ML estimates for real and hypothetical materials (not first-principles results):

ML-DFT-r2SCAN gives VRh on c-BN(001) a specific interfacial energy of 3.3 J/m2. ML-HSE06+SOC gives the AlAs<sub>0.5625</sub>P<sub>0.4375</sub>/Al<sub>0.0625</sub>Ga<sub>0.9375</sub>As<sub>0.875</sub>P<sub>0.125</sub> heterojunction, strained to GaAs (001) (remark: this method failed a lab check) a valence band offset of AlAs<sub>0.5625</sub>P<sub>0.4375</sub> with respect to Al<sub>0.0625</sub>Ga<sub>0.9375</sub>As<sub>0.875</sub>P<sub>0.125</sub> of -0.7 eV. ML-RPBE gives the (111) surface of AgRuSbO6 in C2/c a DFT-RPBE adsorption energy E<sub>ads</sub> of Cl of 0.3 eV. ML-r2SCAN+rVV10 gives lead pyrovanadate in C2/c a bulk modulus B of 47 GPa. ML-DFT-r2SCAN gives TeGe<sub>4</sub>Si<sub>3</sub>(100) in Cmcm a surface energy σ of 0.9 J/m2. ML-DFT-r2SCAN predicts that a TiSe/GaP(110) Schottky contact has a specific interfacial energy of 0.8 J/m2. ML-r2SCAN with HSE06's shift predicts that glassy Hf<sub>0.67</sub>Zr<sub>0.33</sub>O<sub>0.669</sub>N<sub>0.887</sub> (remark: a learned potential made the glass; this method failed a lab check) has a predicted optical band gap (Tauc) of 3.0 eV. an ML model of the study of a defect (r2SCAN, against HSE06's band edges) gives Se on Cl's site in La2NHCl2 in Ibam (remark: further charges may be stable) a defect formation energy E<sub>f</sub> (E<sub>F</sub> at midgap, most favorable chemical potentials) of 1.1 eV. ML-r2SCAN+rVV10 with HSE06 band edges gives AgAlSe<sub>2</sub>(101) covered by CaF<sub>2</sub>(110) a valence band offset of CaF<sub>2</sub> with respect to AgAlSe<sub>2</sub> of -4.5 eV. ML-DFT-HSE06 predicts that NiMnRhO6 in P312 has a predicted band gap E<sub>g</sub> of 0.0 eV. ML-DFT-r2SCAN gives La<sub>2</sub>Pd<sub>6</sub>Zn in P-3m1 a bare plasma frequency ω<sub>pl</sub> of 3.7 eV. ML-DFT-r2SCAN predicts that NaAlSiO<sub>4</sub> in P6<sub>3</sub> has a modulus of elasticity in shear of 40 GPa.